Crystal	Symmetry	Theory	Vibrational free energy (50 K) [meV/atom]
AgLiGeO$_{3}$	No. 33	ML-r²SCAN	65.4